Estimates from a network trained on simulations for real and hypothetical materials

When tetragonal NbTiZr6 (I4/mmm) is calculated with ML-r2SCAN, the permittivity at 633 nm (ε2) is 19.
When orthorhombic SnNiTl (Pnma) is calculated with ML-r2SCAN, the permittivity at 633 nm (ε2) is 21.
When tetragonal PdMg2LaSr (P4/mmm) is calculated with ML-r2SCAN, the permittivity at 633 nm (ε2) is 13.
We ran ML-r2SCAN on monoclinic Al3Mn4Y2C3 (C2/c) and found that its permittivity at 633 nm (ε2) is 19.
We ran ML-r2SCAN on cubic BeNi6Nb (Pm-3m) and found that its permittivity at 633 nm (ε2) is 40.
When trigonal AuV3Ti3Mg (P3m1) is calculated with ML-r2SCAN, the permittivity at 633 nm (ε2) is 25.
When hexagonal ZnNiLa (P63/mmc) is calculated with ML-r2SCAN+rVV10, the permittivity at 633 nm (ε2) is 18.
We ran ML-r2SCAN on tetragonal Mo2Pt2Hf (P4/nmm) and found that its permittivity at 633 nm (ε2) is 29.
We ran ML-r2SCAN on trigonal AlRhSr2 (P-3m1) and found that its permittivity at 633 nm (ε2) is 9.
When monoclinic Nb2Se2Te (P21/m) is calculated with ML-r2SCAN, the permittivity at 633 nm (ε2) is 9.
We ran ML-r2SCAN on tetragonal AuMg3C (I4/mcm) and found that its permittivity at 633 nm (ε2) is 12.
We ran ML-r2SCAN on La3Cu2Au (P-3m1) and found that its permittivity at 633 nm (ε2) is 16.
We ran ML-r2SCAN on trigonal RuCoAlZr (P-31m) and found that its permittivity at 633 nm (ε2) is 19.
When CaPtAuAl2 (P4/nmm) is calculated with ML-r2SCAN, the permittivity at 633 nm (ε2) is 13.
We ran ML-r2SCAN on hexagonal Ce3La2Sb4P6 (P6/mmm) and found that its permittivity at 633 nm (ε2) is 16.
We ran ML-r2SCAN on cubic Ir4Sn12GaSc4Mg (P23) and found that its permittivity at 633 nm (ε2) is 25.